{"formula": "GeCrTiO7", "sg": "P-3", "xc": "ML-r2SCAN+U+rVV10", "predicted smallest direct band-gap energy Eg,dir [eV]": 2.2}